# Output of a DFT surrogate for real and hypothetical materials (not first-principles results)

Within ML-optB88-vdW, In3Te4 (space group R-3m) is found to have an estimated energy band gap of 0.0 eV.